ML-r²SCAN+rVV10 predicts that 1L-Bi$_{2}$Se$_{3}$ supported on Pb(111) has a rigid work of separation of 0.45 J m⁻². ML-r²SCAN+rVV10 predicts that 1L-ZrS$_{3}$ supported on Au(111) has a rigid work of separation of 0.53 J m⁻². ML-r²SCAN+rVV10 predicts that 1L-Bi$_{2}$Te$_{3}$ supported on W(110) has a rigid work of separation of 3.25 J m⁻². ML-r²SCAN+rVV10 gives 1L-HfS$_{2}$ supported on Al(111) a rigid work of separation of 0.51 J m⁻².